Surrogate-model predictions

1. HoTe(100) (Fm-3m) grown on BaAg2(121) (Imma): estimated r2SCAN+rVV10 work of separation 1.01 J/m^2
2. Pr2O2S(0001) (P-3m1) grown on LaOCl(001) (P4/nmm): estimated r2SCAN+rVV10 work of separation 0.41 J/m^2
3. HoMg(100) (Pm-3m) grown on CaO2(001) (I4/mmm): estimated r2SCAN+rVV10 (remark: this method failed a lab check: work of separation) work of separation 8.37 J/m^2
4. Nb5B6(010) (Cmmm) grown on YPtSb(110) (F-43m): estimated r2SCAN+rVV10 (remark: this method failed a lab check: work of separation) work of separation 2.96 J/m^2
5. Tc(10-10) (P63/mmc) grown on Ti8C5(01-15) (R-3m): estimated r2SCAN+rVV10 work of separation 4.06 J/m^2
6. Pb(111) on NiSi(210) (MnP structure): estimated r2SCAN+rVV10 (remark: this method has passed no lab check, and failed one on pairs that react) work of separation 1.58 J/m^2
7. YP(100) (Fm-3m) grown on RbTbS2(10-11) (R-3m): estimated r2SCAN+rVV10 (remark: this method failed a lab check: work of separation) work of separation 0.45 J/m^2
8. Cd(0001)/BaO(001): estimated r2SCAN+rVV10 (remark: this method failed a lab check: a work of adhesion's change between two substrates) work of separation 0.66 J/m^2
9. KNdS2(0001) (R-3m) grown on SnSe(100) (Pnma): estimated r2SCAN+rVV10 work of separation 0.27 J/m^2
10. BaSnO3(100) (Pm-3m) grown on CuI(100) (F-43m): estimated r2SCAN+rVV10 work of separation 0.84 J/m^2
11. MgO(100) (Fm-3m) grown on Rb2HgO2(101) (I4/mmm): estimated r2SCAN+rVV10 work of separation 0.48 J/m^2
12. Ca2Ge(100) (Pnma) grown on CaMoO4(101) (I41/a): estimated r2SCAN+rVV10 work of separation 1.13 J/m^2
13. LiNbO2(0001) (P63/mmc) grown on KI(110) (Fm-3m): estimated r2SCAN+rVV10 work of separation 0.45 J/m^2
14. TiAl3(101) (I4/mmm) grown on SnTe(111) (Fm-3m): estimated r2SCAN+rVV10 (remark: this method failed a lab check: work of separation) work of separation 1.51 J/m^2
15. Fm-3m Au(111) on Pm-3m ScF3(110): estimated r2SCAN+rVV10 (remark: this method failed a lab check: work of separation) work of separation 0.29 J/m^2
16. CuAlTe2(110) (I-42d) grown on AlF3(10-14) (R-3c): estimated r2SCAN+rVV10 work of separation 0.66 J/m^2
17. PdCoO2(01-12) (R-3m) grown on PaAs(100) (Fm-3m): estimated r2SCAN+rVV10 work of separation 2.65 J/m^2
18. Pm(0001) (P63/mmc) grown on TiRu(111) (Pm-3m): estimated r2SCAN+rVV10 work of separation 3.58 J/m^2
19. CuAu(001) (P4/mmm) grown on InSe(0001) (P63/mmc): estimated r2SCAN+rVV10 (remark: this method failed a lab check: work of separation) work of separation 1 J/m^2
20. Fd-3m SrPd2(111) on Fm-3m CoSi2(111): estimated r2SCAN+rVV10 work of separation 2.22 J/m^2
21. Pt2Si3(0001) (P63/mmc) grown on BaTiSi3O9(0001) (P-6c2): estimated r2SCAN+rVV10 (remark: this method failed a lab check: work of separation) work of separation 2.1 J/m^2
22. Pd(111) (Fm-3m) grown on LaMg3(100) (Fm-3m): estimated r2SCAN+rVV10 work of separation 3.7 J/m^2
23. P63/mmc Mg(0001) on R-3m TlBiS2(01-12): estimated r2SCAN+rVV10 (remark: this method failed a lab check: work of separation) work of separation 0.98 J/m^2
24. Nb(110) on LaGaO3(120) (orthorhombic perovskite structure): estimated r2SCAN+rVV10 (remark: this method failed a lab check: a work of adhesion's change between two substrates) work of separation 2.35 J/m^2
25. VTc(100) (Pm-3m) grown on ZrGeO4(001) (I41/a): estimated r2SCAN+rVV10 (remark: this method failed a lab check: work of separation) work of separation 2.86 J/m^2
26. P4/mmm CoPt(001) on P-62m TaN(10-11): estimated r2SCAN+rVV10 work of separation 3.9 J/m^2
27. Pm-3m Ti3InN(100) on Pm-3m RbAu(110): estimated r2SCAN+rVV10 (remark: this method failed a lab check: work of separation) work of separation 1.23 J/m^2
28. YPO4(100) (I41/amd) grown on AgScSe2(0001) (P-3m1): estimated r2SCAN+rVV10 work of separation 0.48 J/m^2
29. Ti6O(0001) (P-31c) grown on Au(111) (Fm-3m): estimated r2SCAN+rVV10 work of separation 4.63 J/m^2
30. Fe3Al2Si4(001) (Cmcm) grown on TlErS2(0001) (R-3m): estimated r2SCAN+rVV10 (remark: this method failed a lab check: work of separation) work of separation 0.7 J/m^2
31. Ni3Se2(10-11) (R32) grown on Ta(100) (Im-3m): estimated r2SCAN+rVV10 work of separation 3.43 J/m^2
32. Mn3Ga(001) (I4/mmm) grown on Ba3TiS5(001) (I4/mcm): estimated r2SCAN+rVV10 (remark: this method failed a lab check: work of separation) work of separation 0.99 J/m^2